Values estimated by a neural network:

B7H5Br2NS in No. 14 was studied in ML-r²SCAN+rVV10, where its mean electron effective mass equals 3.5 electron masses.

Si14H11N3O5 in No. 2 was studied in ML-r²SCAN+rVV10, where its mean electron effective mass equals 2.28 electron masses.

K3AgPb2O6 in C2/m was studied in ML-r2SCAN, where its mean electron effective mass equals 0.38 electron masses.

Within ML-r²SCAN+U, magnesium fluorozirconate (MgZrF6) in No. 148 is found to have a mean electron effective mass of 15.2 electron masses.

K2GeO2S in No. 12 was studied in ML-r2SCAN, where its mean electron effective mass equals 0.45 electron masses.

Cs2SiSeS2 in No. 12 was studied in ML-r²SCAN+rVV10, where its mean electron effective mass equals 1.28 electron masses.

AgCuZrSe3 in P21/m was studied in ML-r2SCAN, where its mean electron effective mass equals 0.76 electron masses.

Within ML-r²SCAN+rVV10, Fr2K2LiPa2Sb5 in No. 160 is found to have a mean electron effective mass of 7.9 electron masses.

Ge16H14Se3S in No. 123 was studied in ML-r²SCAN+rVV10, where its mean electron effective mass equals 0.35 electron masses.

Within ML-r2SCAN, Cu3NbSeS3 in No. 8 is found to have a mean electron effective mass of 1.27 electron masses.

C14H19ClO in P21/m was studied in ML-r²SCAN+rVV10, where its mean electron effective mass equals 5.6 electron masses.

C11H7BrFN3O in No. 2 was studied in ML-r²SCAN+rVV10, where its mean electron effective mass equals 6.3 electron masses.